Estimates, from a fitted model

ML-estimated room-temperature thermal conductivity [W/m·K]:
Ca<sub>0.6</sub>Ba<sub>0.4</sub>Mg<sub>2</sub>Sb<sub>2</sub> 3.16
Sb<sub>2</sub>ZnSe<sub>4</sub> 0.85
CuSbSeO 1.16
Ir0.5Yb0.5S1.95 6.7
NiFeP 3.67
Hf<sub>3</sub>Ni<sub>3</sub>Ge<sub>4</sub> 7.5
CsCo<sub>2</sub>Te<sub>2</sub> 1.70
Pb(TeO<sub>4</sub>)<sub>2</sub> 6.9